# Output of a DFT surrogate for possibly hypothetical materials

With ML-DFT-r2SCAN, we obtain for LiYZn17 (Pm) a cell volume per atom of 15.1 Å3/atom.

Calculations on V4MnIr5 (P4/mmm) with ML-DFT-r2SCAN yield a lowest plasmon excitation energy of 12.8 eV.